Approximate values: calculated results with some random noise added.

For the segregation energy ΔE_seg vs. bulk of substitutional S on Si site 1 (3 Ge and 1 Si neighbors) in layer 3 of the a-Ti0.33(Si,Ge)0.67/Si0.5Ge0.5 interface (sample 4), approximate r2SCAN (VASP, relaxed, k points: 4) yields about -1.1 eV.
Evaluating the metastable (4-/3-) thermodynamic transition level below the conduction band edge for V_{Zr} in HfZrO4 (Pc, no. 7, an ordered alloy) (remark: v_Zr can rearrange into a lower defect) with approximate HSE06 gives 3.92 eV.
The approximate r2SCAN migration energy barrier along the [1 1 0] direction for vacancy-assisted diffusion of substitutional Ni on Ti sites in C54 TiSi2 (Fddd, no. 70) is about 3.87 eV.
The approximate r2SCAN value of the grain-boundary segregation free energy ΔG_seg for Si in Ta at 650 K is -1.49 eV.
For the conduction band discontinuity ΔE_c (positive if higher in Si0.75Ge0.25) of the heterojunction formed by Si0.75Ge0.25 on (001)-oriented Si (remark: the alloy is an ordered stand-in), approximate r2SCAN yields about -0.08 eV.
The approximate r2SCAN value of the metastable (2-/-) thermodynamic transition level above the valence band edge for the (Si_{Hf} + Mg_{Hf}) complex in HfO2 (Pca21, no. 29) is 0.39 eV.
Evaluating the segregation energy from bulk Ge for Sb incorporated on Ge or Si sites at the boundary between the Ge layer and the underlying Si(110) (1.59×10¹⁴ per cm²) with approximate HSE06 gives 0.01 eV.
Within the approximate HSE06 approximation, the shift in band alignment of Al0.5Ga0.5As with respect to GaAs for the Fe-on-Al or Fe-on-Ga substitutional defect at the interface of Al0.5Ga0.5As on (001) GaAs (1.56×10¹⁴ per cm²) takes the value about 0.03 eV.
Within approximate dielectric-dependent hybrid+SOC, the valence band discontinuity ΔE_v (positive if higher in the first layer) for the interface of Ba0.5Pb0.5Zr0.25Ti0.75O3 with Sr0.5Ca0.5Sn0.75Ge0.25O3 on SrTiO3(001) comes to about 1.40 eV.
The approximate r2SCAN+rVV10 prediction for the interfacial work of separation of rhombohedral Ga2O3(0001) grown on cubic InAs(111)A is 0.56 J/m².
